Surrogate-model predictions

crystal, functional, remark, result
Pm-3m FeCo(110) on Pa-3 CuS2(100), surrogate r2SCAN+rVV10, -, work of separation (WoS) 2.7 J/m2
film of orthorhombic ZrGe (010) on cubic TbTe (100), surrogate r2SCAN+rVV10, -, work of separation (WoS) 1.3 J/m2
Pb (111)/Ta2C (01−12) interface, surrogate r2SCAN+rVV10, "this method has passed no lab check, and failed one on pairs that react", interfacial cleavage energy 2.3 J/m2
Ce (111)/Zr-terminated Zr2SnC (0001) interface, surrogate r2SCAN+rVV10, "this method has passed no lab check, and failed one on pairs that react", interfacial cleavage energy 2.7 J/m2